Surrogate-model predictions

When Be at a site normally held by Si adjacent to O on the Si sublattice in 4H-SiC is calculated with ML-estimated HSE06, the E_B (neutral) is 2.89 eV. We ran ML-estimated HSE06 on the Al_Si-Sr_Si complex in α-quartz SiO2 (remark: shallow levels aren't counted) and found that its transition level above valence band (-1/-2) is 3.59 eV. When the Re_Si-K_i complex in sinoite (Si2N2O) is calculated with ML-predicted HSE06, the fixed-charge binding energy (q = 0) is 1.53 eV. When substitutional Ti on the Hf site as a nearest neighbour of one Cu atom in an interstitial position in monoclinic HfO2 is calculated with ML-estimated HSE06 (remark: shallow levels aren't counted), the transition level above valence band (+2/+1) is 2.39 eV. We ran estimated HSE06 on a beryllium interstitial next to a Li_i interstitial in anatase TiO2 in I41/amd and found that its binding energy (positive if they attract) (between neutral defects) is -0.11 eV. When a single Y atom replacing Si next to Ag occupying one Si site in ZrSiO4 in I41/amd is calculated with estimated HSE06, the binding energy (positive if they attract) (Ag_Si(-3) + Y_Si(-1) → Ag_Si–Y_Si(-4)) is -0.69 eV. When B migration by the interstitial mechanism in Si in Fd-3m (diamond-cubic, charge +3) is calculated with surrogate r2SCAN, the migration energy is 0.56 eV. We ran surrogate HSE06 on Si on La's site next to interstitial C in hexagonal La2O3 and found that its reaction energy gain for Si_La(-1) + C_i(-2) → Si_La–C_i(-3) is 1.61 eV. We ran ML-HSE06 on substitutional B on the N site and F occupying one N site on neighbouring sites in h-BN in P63/mmc and found that its binding energy (attraction positive) for B_N(0) + F_N(+2) → B_N–F_N(+2) is 0.56 eV. When interstitial Ni in the first coordination shell of the Zn_Al substitutional defect in wurtzite AlN is calculated with ML-predicted HSE06 (remark: shallow levels aren't counted), the 0/-1 level relative to the VBM is 3.27 eV. When a single Ca atom replacing Zr adjacent to Ba occupying one Zr site in monoclinic ZrO2 is calculated with ML-HSE06 (remark: shallow levels aren't counted), the 0/-2 charge-state transition energy above the VBM is 1.53 eV. When the nearest-neighbour pair of interstitial Li and K substituting for Zr in Hf0.5Zr0.5O2 in hafnia's polar orthorhombic form, with Hf and Zr in alternate (001) planes is calculated with surrogate HSE06, the binding energy (positive if they attract) (K_Zr(-3) + Li_i(-1) → K_Zr–Li_i(-4)) is 0.24 eV. We ran ML-HSE06 on Ga on Cu's site next to Nb on Cu's site in cuprite Cu2O and found that its fixed-charge binding energy (q = +2) is 0.09 eV. When the Ba_Ca-Ti_Ca complex in fluorite CaF2 is calculated with ML-predicted HSE06, the energy lowering upon pairing, Ba_Ca(0) + Ti_Ca(+2) → Ba_Ca–Ti_Ca(+2) is 0.34 eV. We ran surrogate HSE06 on Br at an O site paired with Sc on the Al site in θ-Al2O3 (remark: shallow levels aren't counted) and found that its thermodynamic +1/-1 level above the valence band is 6.01 eV. We ran ML-HSE06 on a nearest-neighbor pair of a Fe_i interstitial and a Si atom occupying a N site in β-Si3N4 in P63/m (remark: shallow levels aren't counted) and found that its -1/-2 level relative to the VBM is 5.54 eV. We ran estimated HSE06 on Y on Zn's site next to a vacancy of Zn in zinc-blende ZnS and found that its binding energy with pair and constituents neutral is 3.15 eV. When substitutional Li on the In sublattice next to Mg replacing an In atom in bixbyite In2O3 is calculated with ML-estimated HSE06 (remark: shallow levels aren't counted), the ε(0/-1) − E_V is 1.24 eV. We ran surrogate HSE06 on Ba in place of one Ga atom next to substitutional O on the N sublattice in wurtzite GaN and found that its energy gain upon Ba_Ga(+1) + O_N(+1) → Ba_Ga–O_N(+2) is 0.45 eV. We ran ML-predicted HSE06 on the first-neighbour pair formed by F at a site normally held by P and one C atom in place of a host In atom in zinc-blende InP in F-43m (remark: shallow levels aren't counted) and found that its ε(+3/+1) referenced to the valence band edge is 0.53 eV. We ran estimated r2SCAN on mobile interstitial In, q = +1 in LaAlO3 (rhombohedral) and found that its energy barrier for diffusion (excluding formation) is 1.09 eV. We ran ML-predicted HSE06 on Ni substituting B and migrating via a B vacancy in charge state -2 in zinc-blende BAs and found that its rate-limiting migration barrier is 3.47 eV. When the nearest-neighbour configuration of one C atom in place of a host Hf atom and interstitial Cu in HfSiO4 in I41/amd is calculated with estimated HSE06, the binding energy associated with C_Hf(0) + Cu_i(+2) → C_Hf–Cu_i(+2) is 2.19 eV. We ran surrogate HSE06 on the nearest-neighbour pair of the Ge vacancy and interstitial Co in germanium and found that its pair binding energy (v_Ge(-2) + Co_i(+1) → v_Ge–Co_i(-1)) is 1.48 eV.